Surrogate-model predictions

ML-HSE06 run on monoclinic HfO2 (P21/c), Nb substituting for Hf next to W substituting for Hf (remark: shallow levels aren't counted) finished: +3/+2 level, VBM-referenced = 2.67 eV